Wherever a method is named below, the value is a machine-learned estimate of what it would give, not a calculation or measurement. Some random noise has been added.

The ML-r2SCAN+rVV10 value of the work of separation (relaxed separated slabs minus the joined interface, per unit area, with the impurity on its preferred side) for tin(100) on MnP-type platinum silicide (111) with Cl impurities at 7.5e14 cm⁻² trapped beneath the film (remark: this method has passed no lab check, and failed one on pairs that react) is 1.0 J/m^2.
The predicted relaxed separation work for Pd-terminated delafossite-type PdCoO2(0001) covered first with 1.5 atoms/nm² of Mn and then with iron(110) (remark: this method has passed no lab check, and failed one on pairs that react), using ML-r2SCAN+rVV10, is 5.5 J/m^2.
For a defect pair of a zinc interstitial defect and a lanthanum-for-boron substitution in h-BN, the binding energy (energy released on pairing) for neutral defects at the ML-HSE level of theory is 3.4 eV.
For an interface holding H at 3.2 atoms per nm² between molybdenum(110) and B-terminated aluminium diboride-type titanium diboride (0001) (remark: this method has passed no lab check, and failed one on pairs that react), the work of separation after relaxation at the ML-r2SCAN+rVV10 level of theory is 5.9 J/m^2.
With the ML-r2SCAN+rVV10 functional, the relaxed film-substrate work of separation for the aluminum(001)/C40-type tantalum disilicide (0001) interface after the addition of 5.1 atoms of C per square nanometre (remark: this method has passed no lab check, and failed one on pairs that react) works out to 2.53 J/m^2.
ML-r2SCAN+rVV10 relaxed work of adhesion for a layer of silver(111) on a substrate of Si-terminated A15-type trivanadium silicide (111) with a sheet density of 6.2e14 N atoms per cm² sandwiched between them (remark: this method has passed no lab check, and failed one on pairs that react): 1.6 J/m^2.
Entry for the complex formed by interstitial Fe and interstitial H in m-hafnium oxide: ML-HSE binding energy (positive if they attract) (between neutral defects) = 1.47 eV.
At the ML-r2SCAN+rVV10 level, the impurity-modified work of separation for a film of copper(111) on Sc-terminated aluminium diboride-type scandium diboride (0001) with F at an areal density of 9.1 nm^-2 at the interface (remark: this method has passed no lab check, and failed one on pairs that react) is 0.51 J/m^2.
Using ML-HSE, we find that the Eb (neutral defects, positive if bound) for vanadium incorporated on the zinc sublattice paired with gold in an interstitial position in ZnO is 1.0 eV.
Method: ML-HSE; property: neutral-interstitial binding energy; structure: the H interstitial held at a cluster of three Se substituted next to a vacancy in α-Ge; value: 1.8 eV.
System: N on a host lattice site at the germanium(001) face beneath a layer of lithium (bcc) (remark: an idealized interface); functional: ML-r²SCAN; segregation energy (energy change on moving the dopant from inside the semiconductor to its most stable interface site): -4.38 eV.
Estimated film-substrate work of separation (including relaxation, with the impurity remaining on the surface where it is more stable) for titanium(0001) on WC-terminated ζ-Fe2N-type ditungsten carbide (110) with 8.8 F atoms per square nanometre between them (remark: not checked against measurements) (ML-r²SCAN): 2.86 J/m^2.
